Calculated results with some random noise added

At the approximate HSE06 level, a vacancy of O next to a vacancy of O in polar orthorhombic HfO2 [Pca21] shows a transition level below conduction band (+2/+1) of 2.09 eV.